formula  space group  theory  shear modulus [GPa]
BaLa2Cu  Pmma  ML-r2SCAN meta-GGA  10